ML estimates for possibly hypothetical materials

formula & theory & remark & n-type Schottky barrier [eV] \\
\hline
Ti3Pt on H-terminated diamond(111) & ML-r2SCAN with HSE06 band edges & this method failed a lab check & 4.50 \\